Surrogate-model predictions for real and hypothetical materials (not first-principles results):

Compound & Symmetry & Method & Electronic permittivity \\
\hline
Y$_{2}$CoZrO$_{6}$ & No. 14 & ML-r2SCAN+U and HSE06 & 4.25 \\